Task: estimate the ML-r²SCAN result for Al and W on each other's sites in Co2WAl [Fm-3m] (charge: 0).
Answer: formation energy of a close antisite pair 0.74 eV

Task: estimate the ML-r²SCAN result for the (Si_Ge + Ge_Si) defect complex in Ni47Ge16Si [I4/mmm, No. 139] (charge: 0).
Answer: formation energy of a close antisite pair -0.03 eV

Task: estimate the ML-r²SCAN result for the (Y_Ta + Ta_Y) defect complex in Y3TaN4 [C2/c, No. 15] (charge: 0).
Answer: formation energy of a close antisite pair -0.03 eV

Task: estimate the ML-r²SCAN result for the (Al_Sr + Sr_Al) defect complex in Sr3Al5 [Cmcm, No. 63] (charge: 0).
Answer: formation energy of a close antisite pair 2.51 eV

Q: What does ML-r²SCAN give for the (Ta_O + O_Ta) defect complex in Ba3Hf4Ta4O21 [Cmcm, No. 63] (charge: 0)?
A: The formation energy of a close antisite pair is 8.49 eV.

Q: What does ML-r²SCAN give for Sr and Hf on each other's sites in SrHfO3 [P4mm] (charge: 0)?
A: The formation energy of a close antisite pair is 4.36 eV.

Q: What does ML-r2SCAN+rVV10 give for the (Ga_S + S_Ga) defect complex in gallium(II) sulfide [P6_3/mmc, No. 194] (charge: 0)?
A: The formation energy of a close antisite pair is 4.88 eV.

Task: estimate the ML-r²SCAN result for the (F_O + O_F) defect complex in Cu11P3Au2O12F17 [R3, No. 146] (charge: 0).
Answer: formation energy of a close antisite pair 0.42 eV

Task: estimate the ML-r²SCAN result for the (Ge_Si + Si_Ge) defect complex in ordered Si0.5Ge0.5 [F-43m, No. 216] (charge: 0).
Answer: formation energy of a close antisite pair -0.02 eV

Q: What does ML-r²SCAN give for the (Mg_Ge + Ge_Mg) defect complex in YMgAlGeO6 [Ibca, No. 73] (charge: 0)?
A: The formation energy of a close antisite pair is 1.39 eV.

Q: What does ML-r²SCAN give for Ge and Si on each other's sites in Zr7TiSi6Ge2 [R-3m] (charge: 0)?
A: The formation energy of a close antisite pair is -0.08 eV.

Task: estimate the ML-r²SCAN result for the (Ir_Mg + Mg_Ir) defect complex in Mg2IrO4 [Fd-3m, No. 227] (charge: 0).
Answer: formation energy of a close antisite pair 1.55 eV

Q: What does ML-r²SCAN give for the (Ca_Sr + Sr_Ca) defect complex in double perovskite Sr2CaTeO6 (charge: 0)?
A: The formation energy of a close antisite pair is 0.88 eV.

Task: estimate the ML-r2SCAN+rVV10 result for Sn and Ba on each other's sites in Ba3CaZn4Sn4S16 [P212121] (charge: 0).
Answer: formation energy of a close antisite pair 2.14 eV

Q: What does ML-r2SCAN+rVV10 give for the (Pb_Cr + Cr_Pb) defect complex in PbCr2Te4 [Fd-3m, No. 227] (charge: 0)?
A: The formation energy of a close antisite pair is 1.38 eV.

Q: What does ML-r2SCAN+U give for Ni and Mn on each other's sites in NiMn2O6 [P-31m] (charge: 0)?
A: The formation energy of a close antisite pair is 0.15 eV.

Q: What does ML-r²SCAN give for the (Te_As + As_Te) defect complex in arsenic telluride [P6_3, No. 173] (charge: 0)?
A: The formation energy of a close antisite pair is 0.94 eV.

Task: estimate the ML-r²SCAN result for Mn and Sc on each other's sites in Sc3MnC4 [Immm] (charge: 0).
Answer: formation energy of a close antisite pair 1.80 eV

Task: estimate the ML-r2SCAN+rVV10 result for Au and Rb on each other's sites in Rb4AuS [P4/nmm] (charge: 0).
Answer: formation energy of a close antisite pair 1.75 eV

Q: What does ML-r²SCAN give for the (Al_Sc + Sc_Al) defect complex in Y4ScAl5 [P4/mmm, No. 123] (charge: 0)?
A: The formation energy of a close antisite pair is 1.11 eV.

Task: estimate the ML-r²SCAN result for Re and Sn on each other's sites in Re5Sn3 [Pbam] (charge: 0).
Answer: formation energy of a close antisite pair 2.04 eV

Q: What does ML-r²SCAN give for the (K_P + P_K) defect complex in K6TcP4 [P6_3mc, No. 186] (charge: 0)?
A: The formation energy of a close antisite pair is 2.37 eV.

Task: estimate the ML-r²SCAN result for the (Lu_Ta + Ta_Lu) defect complex in lutetium tantalate [P2/c, No. 13] (charge: 0).
Answer: formation energy of a close antisite pair 2.35 eV

Task: estimate the ML-r²SCAN result for the (Mg_Sn + Sn_Mg) defect complex in Mg3Sn [P4_2/n, No. 86] (charge: 0).
Answer: formation energy of a close antisite pair 1.06 eV